{"compound": "bilayer CuC2S2O6F6", "method": "ML-r2SCAN+rVV10", "remark": "this method failed a lab check", "work of separation [J/m²]": 0.162}
{"compound": "bilayer Mn2Cr2S5", "method": "ML-r2SCAN+rVV10", "remark": "this method failed a lab check", "work of separation [J/m²]": 0.377}
{"compound": "bilayer SnTe", "method": "ML-r2SCAN+rVV10", "remark": "this method failed a lab check", "work of separation [J/m²]": 0.387}
{"compound": "bilayer Ge2SeI2", "method": "ML-r2SCAN+rVV10", "remark": "this method failed a lab check", "work of separation [J/m²]": 0.255}
{"compound": "bilayer SnAs2Se4", "method": "ML-r2SCAN+rVV10", "remark": "this method failed a lab check", "work of separation [J/m²]": 0.329}
{"compound": "bilayer CoNiTe4", "method": "ML-r2SCAN+rVV10", "remark": "this method failed a lab check", "work of separation [J/m²]": 0.713}
{"compound": "bilayer ZrThS4", "method": "ML-r2SCAN+rVV10", "remark": "this method failed a lab check", "work of separation [J/m²]": 0.283}
{"compound": "bilayer AgSnP2Se6", "method": "ML-r2SCAN+rVV10", "remark": "this method failed a lab check", "work of separation [J/m²]": 0.275}